Neural-network predictions for real and hypothetical materials:

Compound, Space group, Functional, Result
Sb32O47Te, P1, ML-hybrid DFT (HSE06), predicted band gap 2.84 eV
K3PrSb2O6, P-1, ML-DFT (r2SCAN), formation energy from the elements -2.10 eV atom⁻¹